In0.25Al0.625Ga0.125N/InN on Al0.375Ga0.625N(0001) | ML-HSE06 + spin-orbit coupling (remark: this method failed a lab check) | hole barrier from the first layer into the second: -0.94 eV
junction between gallium antimonide and InP0.1875As0.8125 (substrate: InP(001)) | ML-HSE06 + spin-orbit coupling (remark: this method failed a lab check) | hole barrier from the first layer into the second: 0.79 eV